(101)-oriented Na₂BeGeS₄ surface (I4̄, tetragonal)
functional: ML-r²SCAN+rVV10
ionization potential: 5.47 eV

(100)-oriented Y₇GeW₈O₃₂ surface (P1, triclinic)
functional: an ML model of the study of adsorption in HSE06+D4 (starting from r²SCAN's structures)
adsorption energy E_ads of OH calculated using HSE06 with the D4 dispersion correction: -1.04 eV

Mo₄Ni₅Pt₃ (P2, monoclinic), neutral point defect V(Ni), Ni-rich
functional: ML-r²SCAN
formation enthalpy: 1.71 eV

ScAl₃N₄ (Cm, monoclinic), migration of the aluminum interstitial, ion charge: 3, path: the easiest
functional: ML-HSE06 on a learned potential's paths
diffusion barrier: 0.96 eV

K₂Li₂SiO₄ (P1̄, triclinic)
functional: ML-r²SCAN
effective mass of a hole (m*h): 7.1 m0

TlSmP₂Se₆ (P2₁, monoclinic), point defect B(Se), in the growth environment that most promotes this defect
functional: ML-r²SCAN with HSE06 band edges
remark: further charges may be stable
formation energy with the Fermi level at midgap: 2.91 eV

C8H21NO3Se (P-1)
functional: ML-r²SCAN+rVV10
B0: 12.5 GPa

NbFeRuIr (Pmmm)
functional: ML-r²SCAN, quasi-harmonic to first order
r²SCAN orientation-averaged coefficient of linear thermal expansion at room temperature: 7.8 ppm/K

(010)-oriented Cu₂GaAlSe₄ surface (Pc, monoclinic), from the bulk band edges
functional: ML-HSE06
ionization potential: 5.78 eV

Ba₂CoInO₅ (Cmc2₁, orthorhombic), 300 K
functional: ML-r²SCAN+U
lattice thermal conductivity without isotope scattering: 2.42 W/(m·K)

H₂₉C₂₀N₉O₆ (P2₁/c, monoclinic)
functional: ML-r²SCAN
static relative permittivity: 4.16

Ba2CaS3 (P-3m1), S on Ca's site
functional: ML-r²SCAN with HSE06 band edges
remark: further charges may be stable
(0/−) defect level above the top of the valence band: 1.83 eV

Na₃Cd₁₁ (Immm, orthorhombic)
functional: ML-r²SCAN+rVV10
B0: 40.0 GPa

amorphous Si₂₂.₇Al₁₀.₈P₁.₄O₆₅.₁
functional: ML-r²SCAN with HSE06's shift
remark: a learned potential made the glass; this method failed a lab check
estimated Tauc optical gap: 6.73 eV

orthorhombic PdSe₂(001) on an orthorhombic Ta₃N₅(110) substrate
functional: ML-r²SCAN+rVV10 with HSE06 band edges
valence-band offset (PdSe₂ minus Ta₃N₅): 0.87 eV

amorphous Ge67Sc33 oxynitride with 5% N
functional: ML-r²SCAN
remark: a learned potential made the glass
estimated Eg (with band tails): 3.39 eV

CsCl-type ThTe(100) on top of rhombohedral Fe₂O₃(0001)
functional: ML-r²SCAN+rVV10
remark: this method failed a lab check
work per unit area to separate the interface into two free surfaces: 4.74 J/m2

Cu3Au3Zn2 (Immm)
functional: ML-r²SCAN
heat of formation: -0.11 eV per atom

CaLa₄Rh₅ (P4/mmm, tetragonal)
functional: ML-r²SCAN
modulus of elasticity in shear: 22.5 GPa

IrPtSb3 (R-3)
functional: ML-r²SCAN
heat of formation: -0.35 eV per atom

amorphous Ga₃₉.₂Ta₃.₄O₃₇.₃N₂₀.₁
functional: ML-r²SCAN
remark: a learned potential made the glass
estimated Eg (with band tails): 2.45 eV

YPd3Zn2 (P6/mmm)
functional: ML-r²SCAN
estimated E_gap: 0.00 eV

Ca2Ge3O8 (C2/m), (10-1) surface
functional: ML-r²SCAN
ionization potential: 6.79 eV

Al6Ag2Te4As3P (P-1)
functional: ML-r²SCAN
effective mass of a hole (m*h): 0.78 m0